Neural-network predictions (not simulated directly).

At the ML-DFT (r2SCAN) level, cubic Zr2Y2S7 (No. 227) shows a shear modulus of 40.9 GPa. At the ML-r²SCAN with HSE06 band edges level, calcium-site magnesium in orthorhombic anhydrous calcium sulfate (No. 63) (remark: further charges may be stable) shows an E(+/0) - E_VBM of 0.98 eV. At the ML-r²SCAN with HSE06's shift level, amorphous Si30.3W2.3O67.4 (remark: a learned potential made the glass; this method failed a lab check) shows an estimated E_g (Tauc) of 5.56 eV. According to ML-DFT (r2SCAN), amorphous Ge31Ti2.3O66.7 (remark: a learned potential made the glass) has an estimated band gap including tail states of 3.80 eV. According to ML-DFT (r2SCAN), tetragonal Ni15CuZn10 (No. 129) has an estimated energy band gap of 0.00 eV. At the ML-r²SCAN with HSE06 band edges level, CuTe on Si(001) (remark: this method failed a lab check) shows an electron Schottky barrier of 0.37 eV. At the ML-DFT (r2SCAN) level, ZrBi deposited on AlN(000-1) shows an interfacial energy per unit area (γ_int) of 1.81 J m⁻². At the ML-r²SCAN+rVV10 level, amorphous Al16.2Si9.7Ti5Hf5O64 (remark: a learned potential made the glass) shows a density of 3.98 g/cm^3.